At the ML-r2SCAN+rVV10 level, the Ti$_{2}$N(111) (anti-rutile type)–Zn(0001) interface (remark: this method failed a lab check) shows a work of separation of 2.08 J/m². At the ML-r²SCAN level, the nickel zinc telluride NiZnTe$_{3}$ (P$\bar{6}$c2, #188) shows an energy of formation of -0.16 eV per atom. At the ML-r²SCAN level, a crystalline CdRh electrode on HfO$_{2}$ (remark: a learned potential made the glass; this method failed a lab check) shows an effective work function of 4.60 eV. At the ML-PBEsol level, the copper zirconium phosphide Cu$_{3}$Zr$_{8}$P$_{12}$ (R$\bar{3}$m, #166) shows a bulk modulus of 121 GPa. According to ML-r2SCAN+rVV10 with HSE06 band edges, monolayer ZrS$_{2}$ contacted by Ta$_{2}$Se (remark: this method failed a lab check) has an electron barrier of 0.26 eV. According to ML-r2SCAN+rVV10 with HSE06 band edges, P-3m1 Ta2C(0001) on P21/m TiS3(001) (remark: this method failed a lab check) has an electron barrier of 0.01 eV. According to ML-r2SCAN+rVV10, amorphous Si77P23 at 2.394 g/cm³ (remark: a learned potential made the glass) has a formation energy of 0.15 eV/atom. According to ML-r2SCAN+rVV10, C$_{17}$H$_{16}$O$_{3}$S (P$\bar{1}$, #2) has a hole mass of 10.1 m_e. According to ML-r²SCAN, Ca3Y on amorphous ZrO2 (remark: a learned potential made the glass) has a unrelaxed work of separation of 3.87 J/m². At the ML model of the study of adsorption in HSE06 (starting from r2SCAN's structures) level, the (110) surface of NiCuZn2 (Fm-3m) shows an adsorption energy of CH3 by HSE06 of 0.98 eV. At the ML-r²SCAN level, the magnesium calcium zinc telluride Mg$_{2}$CaZn$_{2}$Te$_{5}$ (I$\bar{4}$m2, #119) shows a shear modulus of 12.7 GPa. At the ML-r2SCAN+rVV10 with HSE06 band edges level, monolayer MoSe$_{2}$ contacted by Ag(111) (remark: this method failed a lab check) shows an electron barrier of 0.46 eV. According to ML-r2SCAN+rVV10, amorphous Si62Ba27N11 oxynitride with 40% N (remark: a learned potential made the glass) has a density of 3.89 g/cm³. At the ML-r²SCAN level, Pd$_{2}$AgSn intermetallic (Fm$\bar{3}$m, #225) shows a plasma frequency of 7.58 eV. According to ML-r²SCAN, the (001) Br$_{4}$Cl$_{10}$Eu$_{4}$H$_{4}$Si$_{3}$ surface (C2/m, #12) has a surface energy of 0.07 J/m². At the ML-r²SCAN level, the (011) face of AuRhAl$_{2}$ intermetallic (Pmmn, #59) shows a work function of 4.55 eV. According to ML-r2SCAN+rVV10, C18H10F2O2S2 (P-1) has a hole mass of 5.9 m_e. At the ML-RPBE level, the (111) face of ScCu intermetallic (Pm$\bar{3}$m, #221) shows an adsorption energy of N by RPBE of -1.89 eV. At the ML-r2SCAN+rVV10 level, the ZnO(10$\bar{1}$0)/BiOF(001) interface (remark: this method failed a lab check) shows a work of separation of 0.89 J/m². According to ML-HSE06+SOC, the interface of InAsSb (6.25% Sb) with InGaSb (6.25% In) grown on InP(001) (remark: this method failed a lab check) has a hole barrier from the first layer into the second of -0.63 eV. According to ML-r²SCAN, Ca3Mg7Ge2Pt2Au4 (I4mm) has a bulk modulus of 69 GPa. According to ML-r²SCAN, the (10$\bar{1}$) ordered Cs$_{0.5}$Na$_{0.5}$Ge$_{0.5}$Si$_{2.5}$As$_{3}$ surface (P2$_{1}$/m, #11) has an ionization potential of 3.80 eV. At the ML-HSE06+SOC level, the interface of CdSTe (37.5% Te) with InAlP (87.5% In) grown on GaSb(110) (remark: this method failed a lab check) shows an electron barrier from the first layer into the second of -0.08 eV. At the ML-r2SCAN+rVV10 level, a-Si$_{0.61}$Mg$_{0.23}$Ti$_{0.16}$O$_{1.77}$ (remark: a learned potential made the glass) shows a Young's modulus of 80 GPa.